Compound & Space group & System & Method & Remark & Result \\
\hline
HfC & P6₃/mmc, hexagonal & (101̄0) surface plane & ML-r²SCAN & - & energy of adsorption of CO (r²SCAN meta-GGA) -1.87 eV \\
TbYSc₂Nb₂O₁₁ & Pmc2₁, orthorhombic & - & ML-r²SCAN & 4f levels left out & estimated electronic band gap 3.92 eV \\
Ca₁₀Cd₃Hg₂P₁₀ & P2/c, monoclinic & - & ML-TASK & - & estimated electronic band gap 1.65 eV \\
C15H11FN2O3Te & P-1 & - & ML-r²SCAN+rVV10 & - & CBM effective mass 5.8 m_e \\
Cd(0001)/thortveitite-type Y₂Si₂O₇(111) interface & - & - & ML-r²SCAN+rVV10 with HSE06 band edges & - & electron injection barrier 2.40 eV \\
Ra9Hg2Se9 & Cmcm & (112) surface, from the bulk band edges & ML-r²SCAN+rVV10 & - & E_vac − E_VBM 3.72 eV \\
Mg₂ZrIn₃ & Cmmm, orthorhombic & (100) surface plane & ML-RPBE & - & RPBE-calculated oxygen adsorption energy ΔE_O* -1.69 eV \\
AgAu₃Si₄P₄ & P6₃mc, hexagonal & - & ML-r²SCAN & without LO-TO splitting & top zone-centre optical mode 532 1/cm \\
KNiAu₃(CN)₆ & P312, trigonal & - & ML-GW (G0W0 from r²SCAN) & - & estimated electronic band gap 3.30 eV \\
Y₂Ti₂V₂Zn₂C₃ & P3̄m1, trigonal & - & ML-r²SCAN & - & modulus of rigidity (G) 71 GPa \\
Au₃Ba/amorphous ZrO₂ stack, with 7 interfacial O atoms per nm² & - & - & ML-r²SCAN & a learned potential made the glass; this method failed a lab check & effective gate work function φm,eff 4.69 eV \\
SrSe(100) contacted by NbAs(103) & - & - & ML-r²SCAN+rVV10 with HSE06 band edges & this method failed a lab check & electron injection barrier 1.73 eV \\
NaGa₅S₈ & P4̄2m, tetragonal & - & ML-r²SCAN+rVV10 & - & hole eff. mass 1.64 m_e \\
SnO & P6₃mc, hexagonal & - & ML-r²SCAN & - & clamped-ion dielectric permittivity ε(∞) 6.02 \\
CuSbS₂(001) on FeAs₂(101) & - & - & ML-r²SCAN+rVV10 with HSE06 band edges & - & ΔEv (CuSbS₂ relative to FeAs₂) -0.37 eV \\
CuPd(110) on HfO2(001) (baddeleyite structure) & - & - & ML-r²SCAN+rVV10 with HSE06 band edges & - & electron injection barrier 2.03 eV \\
amorphous LaNbBON (26.7 at.% La, 8.6 at.% Nb, 5.8 at.% B, 35.9 at.% O and 23 at.% N) & - & - & ML-r²SCAN with HSE06's shift & a learned potential made the glass; this method failed a lab check & estimated Tauc bandgap Eg 3.31 eV \\
Fe2InGa & Pmma & - & ML-r²SCAN & - & plasma frequency ωp 4.54 eV \\
Ca2Fe2O5 & Ima2 & - & ML-r²SCAN+U & without LO-TO splitting & top zone-centre optical mode 726 1/cm \\
Er₂SiIr₅Os₂ & I4/m, tetragonal & - & ML-r²SCAN & - & plasma frequency ωp 2.52 eV \\
amorphous Co-Ni-Hf-Y (16 at.% Ni, 10 at.% Hf and 8 at.% Y, balance Co) & - & - & ML-r²SCAN & a learned potential made the glass & formation energy E_f -0.04 eV atom⁻¹ \\
Ba₃Nb₂O₈(011̄5)/orthorhombic SrZrO₃(010) junction & - & - & ML-r²SCAN+rVV10 & this method failed a lab check & work per unit area to separate the interface into two free surfaces 1.36 J m-2 \\
RbIO₃(112̄0)/MnO(100) junction & - & - & ML-r²SCAN+rVV10 & this method failed a lab check & work per unit area to separate the interface into two free surfaces 0.64 J m-2 \\
HgIn2SiO3 & P-3m1 & - & ML-HSE06+D3 & - & E_form -1.61 eV atom⁻¹ \\